Machine-learning estimates, not calculations

{"formula": "RuAs₂(010) on top of NdAlO₃(101̄1)", "xc": "estimated r2SCAN+rVV10", "work of separation W_sep [J m⁻²]": 0.83}
{"formula": "P213 ZrOS(100) on Fm-3m Ba2MgWO6(100)", "xc": "estimated r2SCAN+rVV10", "work of separation W_sep [J m⁻²]": 2.31}
{"formula": "P63/m Nb3S4(11-20) on Pnnm CaBr2(010)", "xc": "estimated r2SCAN+rVV10", "remark": "this method failed a lab check: work of separation", "work of separation W_sep [J m⁻²]": 0.58}
{"formula": "CaZrO₃(010) on top of SrSnO₃(001)", "xc": "estimated r2SCAN+rVV10", "work of separation W_sep [J m⁻²]": 1.29}
{"formula": "NbIr₃(100) on top of Ca₂GeO₄(100)", "xc": "estimated r2SCAN+rVV10", "remark": "this method failed a lab check: work of separation", "work of separation W_sep [J m⁻²]": 1.24}
{"formula": "Mn₂Au(103) on top of NbAu₂(112̄0)", "xc": "estimated r2SCAN+rVV10", "work of separation W_sep [J m⁻²]": 3.33}
{"formula": "Mo(110) on NaF(001) (rock salt structure)", "xc": "estimated r2SCAN+rVV10", "remark": "this method failed a lab check: a work of adhesion's change between two substrates", "work of separation W_sep [J m⁻²]": 0.36}
{"formula": "C2 Ni5Ge3(110) on P6/mmm YSi2(10-11)", "xc": "estimated r2SCAN+rVV10", "work of separation W_sep [J m⁻²]": 2.58}
{"formula": "CoGa(110) on top of YMg(110)", "xc": "estimated r2SCAN+rVV10", "work of separation W_sep [J m⁻²]": 2.67}
{"formula": "ThRh₃(100) on top of PbI₂(0001) [4H polytype]", "xc": "estimated r2SCAN+rVV10", "remark": "this method failed a lab check: work of separation", "work of separation W_sep [J m⁻²]": 1.52}
{"formula": "Cu(100) on top of AgCl(100)", "xc": "estimated r2SCAN+rVV10", "remark": "this method failed a lab check: work of separation", "work of separation W_sep [J m⁻²]": 1.27}
{"formula": "CoAl(100) on top of V₂AlC(0001)", "xc": "estimated r2SCAN+rVV10", "work of separation W_sep [J m⁻²]": 5.85}
{"formula": "CuAu₃(111) on top of ScAl₃(100)", "xc": "estimated r2SCAN+rVV10", "work of separation W_sep [J m⁻²]": 2.95}
{"formula": "Be(101̄1) on top of TeO₃(112̄0)", "xc": "estimated r2SCAN+rVV10", "remark": "this method failed a lab check: work of separation", "work of separation W_sep [J m⁻²]": 6.12}
{"formula": "Ag(100) on top of GaAs(110)", "xc": "estimated r2SCAN+rVV10", "remark": "this method failed a lab check: work of separation", "work of separation W_sep [J m⁻²]": 1.16}
{"formula": "Mo₂GaC(0001) on top of PrMg₂(111)", "xc": "estimated r2SCAN+rVV10", "work of separation W_sep [J m⁻²]": 3.36}
{"formula": "Mo(110) on top of Ti₂AlC(0001)", "xc": "estimated r2SCAN+rVV10", "work of separation W_sep [J m⁻²]": 4.96}
{"formula": "Zr₃AlN(001) on top of Na(100)", "xc": "estimated r2SCAN+rVV10", "work of separation W_sep [J m⁻²]": 1.05}
{"formula": "Hf(0001) in contact with Sn-ended Zr₂SnC(0001) (211 MAX structure)", "xc": "estimated r2SCAN+rVV10", "remark": "this method has passed no lab check, and failed one on pairs that react", "work of separation W_sep [J m⁻²]": 3.54}
{"formula": "Ag(111) on YB2(10−11) (aluminium diboride structure)", "xc": "estimated r2SCAN+rVV10", "remark": "this method has passed no lab check, and failed one on pairs that react", "work of separation W_sep [J m⁻²]": 2}
{"formula": "Pt₂Si(100) on top of Ba₂ZnAs₂(110)", "xc": "estimated r2SCAN+rVV10", "remark": "this method failed a lab check: work of separation", "work of separation W_sep [J m⁻²]": 1.5}
{"formula": "Ba₃As₁₄(010) on top of TlBr(110)", "xc": "estimated r2SCAN+rVV10", "work of separation W_sep [J m⁻²]": 0.37}
{"formula": "PrPt₂(100) on top of HgPo(100)", "xc": "estimated r2SCAN+rVV10", "work of separation W_sep [J m⁻²]": 2.02}
{"formula": "Tm₂O₃(110) on top of tetragonal ZrO₂(100)", "xc": "estimated r2SCAN+rVV10", "work of separation W_sep [J m⁻²]": 2.91}